Estimated by a model fitted to DFT

Calculations on Pm-3m NbRh3(110) on R-3c IrF3(01-12) with ML-estimated r2SCAN+rVV10 (remark: this method failed a lab check: work of separation) yield a work of separation of 2.4 J/m². With ML-estimated r2SCAN+rVV10, we obtain for a LaCu₂(0001) [P6/mmm]/TiAl₃(101) [I4/mmm] stack a work of separation of 3.4 J/m². Calculations on a ZrSi₂(021) [Cmcm]/CoAl(110) [Pm3̄m] stack with ML-estimated r2SCAN+rVV10 yield a work of separation of 3.4 J/m². With ML-estimated r2SCAN+rVV10, we obtain for an Os(0001) [P6₃/mmc]/CuInSe₂(101) [I4̄2d] stack (remark: this method failed a lab check: work of separation) a work of separation of 1.9 J/m². Calculations on a Ti₃AlN(111) [Pm3̄m]/BN(0001) [P6₃/mmc] stack with ML-estimated r2SCAN+rVV10 (remark: this method failed a lab check: work of separation) yield a work of separation of 0.4 J/m². With ML-estimated r2SCAN+rVV10, we obtain for a Tl(101̄0) [P6₃/mmc]/SiO₂(100) [P4₁2₁2] stack (remark: this method failed a lab check: work of separation) a work of separation of 1.4 J/m². With ML-estimated r2SCAN+rVV10, we obtain for a Zr(0001) [P6₃/mmc]/Tm(101̄1) [P6₃/mmc] stack a work of separation of 2.8 J/m². With ML-estimated r2SCAN+rVV10, we obtain for R-3c CaCO3(0001) on P-3m1 Sm2O2S(0001) a work of separation of 0.9 J/m².